ML-r²SCAN predicts that the (2-1-12) surface of CaAl2O4 (P3112) has a specific surface energy of 1.53 J/m².